Output of a DFT surrogate for possibly hypothetical materials (not simulated directly):

Cd₂Rh₃Sb in Fmmm, no. 69 by ML-r2SCAN → unscreened plasma energy of free electrons 4.10 eV